Machine-learning estimates, not calculations

Q: What does ML-estimated r2SCAN+rVV10 give for orthorhombic perovskite-type NaTaO3 (001) with a Sr (111) overlayer (remark: this method failed a lab check: a work of adhesion's change between two substrates)?
A: The interface separation energy is 1.12 J m-2.

Task: estimate the ML-estimated r2SCAN+rVV10 result for GaF3 (0001) (R-3c) with an Al (111) (Fm-3m) overlayer (remark: this method failed a lab check: work of separation).
Answer: work of separation per unit area 1.96 J m-2

Task: estimate the ML-estimated r2SCAN+rVV10 result for Fm-3m Ca(100) on Fm-3m Ba2MgWO6(100) (remark: this method failed a lab check: work of separation).
Answer: work of separation per unit area 2.48 J m-2

Task: estimate the ML-estimated r2SCAN+rVV10 result for NiS (02-21) (R3m) with a Pd3Sn (110) (Pm-3m) overlayer.
Answer: work of separation per unit area 2.22 J m-2

Q: What does ML-estimated r2SCAN+rVV10 give for Fm-3m CeO2(110) on Pbam Ca2SnO4(101)?
A: The work of separation per unit area is 1.46 J m-2.

Q: What does ML-estimated r2SCAN+rVV10 give for Cr3Si (100) (Pm-3n) with a Ta2Te3 (20-1) (C2/m) overlayer?
A: The work of separation per unit area is 1.36 J m-2.

Q: What does ML-estimated r2SCAN+rVV10 give for K2PtCl6 (100) (Fm-3m) with a TiSi (210) (Pnma) overlayer (remark: this method failed a lab check: work of separation)?
A: The work of separation per unit area is 0.5 J m-2.

Q: What does ML-estimated r2SCAN+rVV10 give for Ni3P (110) (I-4) with a SrSn (111) (Cmcm) overlayer?
A: The work of separation per unit area is 1.7 J m-2.

Task: estimate the ML-estimated r2SCAN+rVV10 result for Te2SO7 (010) (Pmn2_1) with a NbC (100) (Fm-3m) overlayer (remark: this method failed a lab check: work of separation).
Answer: work of separation per unit area 0.64 J m-2

Q: What does ML-estimated r2SCAN+rVV10 give for TlCl (100) (Pm-3m) with a Ta2C (0001) (P-3m1) overlayer (remark: this method failed a lab check: work of separation)?
A: The work of separation per unit area is 0.66 J m-2.

Task: estimate the ML-estimated r2SCAN+rVV10 result for Fd-3m Bi2Ir2O7(111) on Fm-3m Cs2SnCl6(111) (remark: this method failed a lab check: work of separation).
Answer: work of separation per unit area 0.73 J m-2

Q: What does ML-estimated r2SCAN+rVV10 give for Mo2C (111) (Pbcn) with a PdCoO2 (01-15) (R-3m) overlayer?
A: The work of separation per unit area is 3.98 J m-2.

Task: estimate the ML-estimated r2SCAN+rVV10 result for ThNi2 (0001) (P6/mmm) with a Ta5N6 (0001) (P6_3/mcm) overlayer.
Answer: work of separation per unit area 2.78 J m-2

Task: estimate the ML-estimated r2SCAN+rVV10 result for Mg (0001) (P6_3/mmc) with a TmMg (110) (Pm-3m) overlayer.
Answer: work of separation per unit area 1.67 J m-2

Task: estimate the ML-estimated r2SCAN+rVV10 result for PrB6 (111) (Pm-3m) with a Zr2InN (0001) (P6_3/mmc) overlayer.
Answer: work of separation per unit area 3.55 J m-2

Task: estimate the ML-estimated r2SCAN+rVV10 result for Pnma HfSi(001) on Fm-3m PbSe(111) (remark: this method failed a lab check: work of separation).
Answer: work of separation per unit area 0.96 J m-2

Task: estimate the ML-estimated r2SCAN+rVV10 result for NiGe (101) (Pnma) with a Sn (110) (I4_1/amd) overlayer.
Answer: work of separation per unit area 2.02 J m-2

Task: estimate the ML-estimated r2SCAN+rVV10 result for YScO3 (110) (Pnma) with a Te2O5 (001) (P2_1) overlayer.
Answer: work of separation per unit area 1.78 J m-2

Q: What does ML-estimated r2SCAN+rVV10 give for LiGa (100) (Fd-3m) with a Hf2Si (001) (I4/mcm) overlayer?
A: The work of separation per unit area is 2.89 J m-2.

Q: What does ML-estimated r2SCAN+rVV10 give for BaO-terminated cubic perovskite-type BaTiO3 (001) with a Sr (111) overlayer (remark: this method failed a lab check: a work of adhesion's change between two substrates)?
A: The interface separation energy is 0.44 J m-2.

Task: estimate the ML-estimated r2SCAN+rVV10 result for CoGe2 (111) (Cmce) with a MnPt (001) (P4/mmm) overlayer.
Answer: work of separation per unit area 3.46 J m-2

Q: What does ML-estimated r2SCAN+rVV10 give for CdS (111)B (F-43m) with a LaGa2 (0001) (P6/mmm) overlayer (remark: this method failed a lab check: work of separation)?
A: The work of separation per unit area is 2.55 J m-2.

Q: What does ML-estimated r2SCAN+rVV10 give for TmIn3 (110) (Pm-3m) with a Cu3Au (110) (Pm-3m) overlayer?
A: The work of separation per unit area is 2.48 J m-2.

Q: What does ML-estimated r2SCAN+rVV10 give for Zr3GeO8 (001) (I-42m) with a LuMg (100) (Pm-3m) overlayer (remark: this method failed a lab check: work of separation)?
A: The work of separation per unit area is 4.22 J m-2.